Estimates, from a fitted model

compound | ML-estimated energy gap [electronvolts]
Fe2W3Se8, 0.64
Ca2MnS0.2Re0.8O6, 1.17
NaFe(SO4)2, 2.55
H2Ti5.82Zr0.18O13, 3.32
As0.01Sb1.99Se3, 1.14
BeAg2SnSe3.92S0.08, 1.63
K6InTe4F, 2.41
Hg2NCl, 2.21